Machine-learning estimates, not calculations

Calculations on a rhenium atom occupying a zirconium lattice site complexed with a carbon atom occupying a zirconium lattice site (ReZr–CZr) in ordered Hf$_{0.5}$Zr$_{0.5}$O$_{2}$ (space group Pc) (an ordered alloy) with estimated HSE06 (remark: shallow levels aren't counted) yield an ε(2+/+) − E$_{v}$ of 3 eV.
Calculations on an interstitial hydrogen atom complexed with an iron atom occupying an aluminum lattice site (H$_{i}$–Fe$_{Al}$) in α-Al$_{2}$O$_{3}$ (space group R-3c) with ML-predicted HSE06 (remark: shallow levels aren't counted) yield an ε(+/0) − E$_{v}$ of 3.22 eV.